# Machine-learning estimates for real and hypothetical materials

Gd6SnHg2Bi2Te5 [I212121] by ML-r²SCAN+rVV10 → electrical resistivity times electron MFP 76 ×10⁻¹⁶ Ω m²
Ag5PdSe12 [#12] by ML-r²SCAN+rVV10 → electrical resistivity times electron MFP 30.3 ×10⁻¹⁶ Ω m²
Sr3Zn7Si4 [#44] by ML-r²SCAN → electrical resistivity times electron MFP 28.6 ×10⁻¹⁶ Ω m²
Mn2Cu8Ni2As [#160] by ML-r²SCAN → electrical resistivity times electron MFP 17.1 ×10⁻¹⁶ Ω m²
V6Ge2P [P-62m] by ML-r²SCAN → electrical resistivity times electron MFP 27.3 ×10⁻¹⁶ Ω m²
Cu2Ag12P7 [#174] by ML-r²SCAN → electrical resistivity times electron MFP 24.6 ×10⁻¹⁶ Ω m²
CeAu2Ge2 [#12] by ML-r²SCAN → electrical resistivity times electron MFP 26.4 ×10⁻¹⁶ Ω m²
ZnCdSiGeSb4 [#82] by ML-r²SCAN → electrical resistivity times electron MFP 558 ×10⁻¹⁶ Ω m²
PdAu6Sn [P-6m2] by ML-r²SCAN → electrical resistivity times electron MFP 13.6 ×10⁻¹⁶ Ω m²
MgSnGa [#74] by ML-r²SCAN → electrical resistivity times electron MFP 10.6 ×10⁻¹⁶ Ω m²
TiAlV3Cr4Pd3S16 [#8] by ML-r²SCAN → electrical resistivity times electron MFP 117 ×10⁻¹⁶ Ω m²
Mg6ZnAl2 [#189] by ML-r²SCAN → electrical resistivity times electron MFP 11.8 ×10⁻¹⁶ Ω m²
CrCoZn [#107] by ML-r²SCAN → electrical resistivity times electron MFP 14.2 ×10⁻¹⁶ Ω m²
Au2AlBi [#166] by ML-r²SCAN → electrical resistivity times electron MFP 10.3 ×10⁻¹⁶ Ω m²
In9Ge2Sb [#123] by ML-r²SCAN → electrical resistivity times electron MFP 9.6 ×10⁻¹⁶ Ω m²
W2Co3Cr [#8] by ML-r²SCAN → electrical resistivity times electron MFP 14.6 ×10⁻¹⁶ Ω m²